{"compound": "As13Te23Se64 glass (at.%)", "method": "ML-r2SCAN+D3", "remark": "a learned potential made the glass", "energy of formation [eV per atom]": 0.07}
{"compound": "Ge45Se55 glass (at.%)", "method": "ML-r2SCAN+D3", "remark": "a learned potential made the glass", "energy of formation [eV per atom]": -0.16}
{"compound": "amorphous Sr39As38Y23 oxide", "method": "ML-DFT-r2SCAN", "remark": "a learned potential made the glass", "energy of formation [eV per atom]": -2.88}
{"compound": "amorphous Si43Al42La15 oxide", "method": "ML-DFT-r2SCAN", "remark": "a learned potential made the glass", "energy of formation [eV per atom]": -3.14}
{"compound": "(MgO)0.72(Al2O3)0.242(SiO2)0.037 glass", "method": "ML-DFT-r2SCAN", "remark": "a learned potential made the glass", "energy of formation [eV per atom]": -2.94}
{"compound": "(SiO2)0.566(La2O3)0.205(MgO)0.229 glass", "method": "ML-DFT-r2SCAN", "remark": "a learned potential made the glass", "energy of formation [eV per atom]": -3.25}
{"compound": "Ga0.51Ta0.32La0.17O0.987N0.555 glass", "method": "ML-DFT-r2SCAN", "remark": "a learned potential made the glass", "energy of formation [eV per atom]": -2.09}
{"compound": "Si0.92Mg0.08O1.235N0.457 glass", "method": "ML-DFT-r2SCAN", "remark": "a learned potential made the glass", "energy of formation [eV per atom]": -2.31}
{"compound": "Ge30As9Se9S52 glass (at.%)", "method": "ML-r2SCAN+D3", "remark": "a learned potential made the glass", "energy of formation [eV per atom]": -0.21}
{"compound": "(SiO2)0.513(MgO)0.417(Y2O3)0.07 glass", "method": "ML-DFT-r2SCAN", "remark": "a learned potential made the glass", "energy of formation [eV per atom]": -3.06}
{"compound": "(SiO2)0.753(Al2O3)0.075(TiO2)0.129(SrO)0.043 glass", "method": "ML-DFT-r2SCAN", "remark": "a learned potential made the glass", "energy of formation [eV per atom]": -2.98}
{"compound": "Ge22As30S48 glass (at.%)", "method": "ML-r2SCAN+D3", "remark": "a learned potential made the glass", "energy of formation [eV per atom]": -0.12}
{"compound": "(SiO2)0.714(Y2O3)0.19(MgO)0.095 glass", "method": "ML-DFT-r2SCAN", "remark": "a learned potential made the glass", "energy of formation [eV per atom]": -3.20}
{"compound": "amorphous Si54Ta32Sc14 oxide", "method": "ML-DFT-r2SCAN", "remark": "a learned potential made the glass", "energy of formation [eV per atom]": -3.01}
{"compound": "(Al2O3)0.282(SiO2)0.423(SrO)0.295 glass", "method": "ML-DFT-r2SCAN", "remark": "a learned potential made the glass", "energy of formation [eV per atom]": -3.15}
{"compound": "amorphous S87Al13 oxide", "method": "ML-DFT-r2SCAN", "remark": "a learned potential made the glass", "energy of formation [eV per atom]": -2.13}